Estimates from a network trained on simulations for possibly hypothetical materials (not calculations):

According to ML-r²SCAN, AuYO₃ [Cmmm] has a total (electronic + ionic) dielectric constant of 13.
At the ML-r²SCAN level, the boron–silicon anti-site defect pair in Ti₁₅V₅Si₁₂B₄ [P6₃/mcm] (charge: 0) shows a formation energy of a close antisite pair of 2.2 eV.
At the ML-r2SCAN+rVV10 level, Ir(100)/1L phosphorene shows an unrelaxed separation energy per unit area of 4.6 J/m^2.
At the ML-r²SCAN level, the (010) surface of Zr2Pd5Sn [Pbam] shows a surface formation energy of 1.5 J/m^2.
According to ML-r2SCAN+U+rVV10, Rb₄VI₆ [R-3c] has an E_form of -1.5 eV per atom.
At the ML-HSE06 level, the (110) surface of MgZnSiO4 [I212121] (from the bulk band edges) shows a VBM depth below vacuum of 8.4 eV.
At the ML-r2SCAN+U level, SrCa₃V₄F₁₆ [I4₁md] (T/K = 300) shows a lattice thermal conductivity κ_pure of isotopically pure material of 2.8 W/m-K.
According to ML-r²SCAN, Br in Cu at 650 K has a ΔG_seg (bulk → GB) of -1.1 eV.
At the ML-r2SCAN with HSE06 band edges level, α-Ga₂O₃(0001) covered by Gd₃Si₅ (remark: this method failed a lab check; 4f levels left out) shows an n-type SBH of 0.1 eV.
At the ML-r2SCAN+U level, MgBeNiTi₃O₉ [Pmmn] (remark: without LO-TO splitting) shows a top zone-centre optical mode of 889 cm⁻¹.
According to ML-r2SCAN+rVV10 with HSE06 band edges, SrCO₃(100) contacted by TbZn(111) (remark: this method failed a lab check; 4f levels left out) has an n-type SBH of 1.4 eV.
At the ML-r²SCAN level, V₆MoSe₁₄ [Cm] shows a ρ(300 K) of 142 uOhm cm.